a (401)-oriented monoclinic Ca5Ge2N6 surface (#12) was studied in ML-r2SCAN, where its surface energy γ equals 1.02 J/m².
V_{S}^{0} in monoclinic FeTi4S8 (#12) (S-rich chemical potentials) was studied in ML-r2SCAN, where its formation energy equals 2.62 eV.
a (001)-oriented monoclinic Sr2ZnF6 surface (#14) (from the bulk band edges) was studied in ML-HSE06, where its ionisation energy equals 8.44 eV.
Within ML-r2SCAN with HSE06 band edges, La_{Sr} in tetragonal Sr3Ga2O6 (#139) (in the growth regime where the defect forms most readily) (remark: further charges may be stable) is found to have a defect formation energy with EF halfway between the VBM and CBM of -1.28 eV.
Within ML-r2SCAN, Si0.85B0.08Y0.07O0.412N1.009 glass (remark: a learned potential made the glass) is found to have a low-frequency dielectric constant of 8.1.
the Sc3Zr/HfSiO4 interface was studied in ML-r2SCAN (remark: a learned potential made the glass; this method failed a lab check), where its effective metal work function equals 3.73 eV.
Within ML-r2SCAN, cubic CoSbS (#198) is found to have a mh* of 0.59 mₑ.
Within ML-r2SCAN+rVV10, monolayer ZrSe3 on In(001) is found to have an unrelaxed work of adhesion of 0.81 J/m².
Within ML-r2SCAN, SrCu2Al3 (Cmcm) is found to have a ΔEf of -0.34 eV/atom.
tetragonal SrRh2Ni2 (#139) was studied in ML-r2SCAN, where its modulus of elasticity in shear equals 47.1 GPa.
monoclinic Ag4Ca8ZnAl3Te16 (#6) was studied in ML-r2SCAN, where its predicted band gap equals 0.00 eV.
triclinic BaAu6Ge4 (#1) was studied in ML-r2SCAN, where its intraband plasma frequency equals 3.35 eV.
Within ML-r2SCAN, VRh3 on an O-terminated diamond(111) substrate is found to have a specific interfacial energy of -2.98 J/m².
Within ML-r2SCAN, monoclinic KAu(TeO4)2 (#15) is found to have a low-frequency dielectric constant of 9.1.
cubic Na3GeTaSi3O12 (#206) was studied in ML-r2SCAN, where its low-frequency dielectric constant equals 11.7.
the Zn0.375Hg0.625Se/In0.8125Al0.1875As0.5Sb0.5 heterojunction on a (001) InAs substrate was studied in ML-HSE06 + spin-orbit coupling (remark: this method failed a lab check), where its conduction band lineup (In0.8125Al0.1875As0.5Sb0.5 measured from Hg0.625Zn0.375Se) equals 0.72 eV.